Estimated by a model fitted to DFT

film of L12 NbRh3 (110) on face-centered cubic Ni (100) / estimated r²SCAN+rVV10 / work of separation: 4.3 J/m²
Ag (001)/HfO2 (111) (baddeleyite type) interface / estimated r²SCAN+rVV10 (remark: this method failed a lab check: a work of adhesion's change between two substrates) / work of separation: 0.7 J/m²
film of cubic SnF3 (111) on zinc-blende ZnTe (110) / estimated r²SCAN+rVV10 / work of separation: 0.2 J/m²
film of cubic SrTl (100) on fcc Cu (111) / estimated r²SCAN+rVV10 / work of separation: 2 J/m²
film of orthorhombic Nb3B4 (001) on orthorhombic RuB2 (110) / estimated r²SCAN+rVV10 / work of separation: 4.6 J/m²
film of cubic RhSi (111) on tetragonal Bi2O2Se (112) / estimated r²SCAN+rVV10 (remark: this method failed a lab check: work of separation) / work of separation: 1.7 J/m²